Estimated by a model fitted to DFT

{"formula": "monoclinic HfO2", "sg": "P21/c", "case": "1NN complex of Ba occupying one Hf site with substitutional Fe on the Hf site", "xc": "ML-estimated HSE06", "remark": "shallow levels aren't counted", "-1/-2 level, VBM-referenced [eV]": 1.98}
{"formula": "α-Al2O3", "case": "interstitial Cu beside Sn substituting for Al", "xc": "ML-predicted HSE06", "pair binding energy for a Fermi level at mid-gap [eV]": -0.27}
{"formula": "ZrO2", "case": "interstitially diffusing Cr [+1], monoclinic", "xc": "ML-r2SCAN", "long-range migration barrier [eV]": 2.71}
{"formula": "3C-SiC", "case": "Ta_int, q = 0", "xc": "estimated r2SCAN", "hopping barrier for long-range diffusion [eV]": 1.53}